Zr2CrNi5Si2 (P4/mbm) | ML-r2SCAN | optical absorption per unit volume of a small spherical particle in water between 400 and 700 nm 13.9 μm²/μm³
tetragonal SrCo2GeAs (I4mm) | ML-r2SCAN | interband contribution to ε_2 at 0.5 eV 30.0
Cs3Tl2RhO6 (C2/m) | ML-HSE06 | predicted smallest direct gap 1.92 eV
monoclinic Sr2InAsO6 (P21/c) | ML-r2SCAN | sum of IR intensities 7704 km/mol
Na3Cr(OH)6 (R-3c), (11-20) surface | ML-r²SCAN+U | occupied surface-state level above the bulk VBM 0.199 eV
fcc Ni(110) on top of rhombohedral KNdTe2(10-14) | ML-r²SCAN+rVV10 | smallest cross-interface atomic separation 2.52 angstrom
monoclinic Cs2KLiBi4O8 (C2) | ML-r²SCAN+U shifted to the HSE06 gap | Abbe value 16.7
Pt8Ni2Fe (C2/m) | ML-r2SCAN | ω_p,min 3.43 eV